At the ML-r2SCAN meta-GGA level, NpReB4 (Cmmm) shows a Poisson's ratio (μ) of 0.157.